Machine-learning estimates, not calculations

Pd₃Sn(110)/PtSi(011) by estimated r2SCAN+rVV10 → interface separation energy 3.1 J/m^2
Rh(100)/BeO(101̄0) by estimated r2SCAN+rVV10 (remark: this method failed a lab check: work of separation) → interface separation energy 1.4 J/m^2
Cr₂AlC(101̄0)/ThRh₃(110) by estimated r2SCAN+rVV10 → interface separation energy 3.2 J/m^2
YPd₃(111)/TaN(101̄0) [P6̄2m] by estimated r2SCAN+rVV10 → interface separation energy 4.2 J/m^2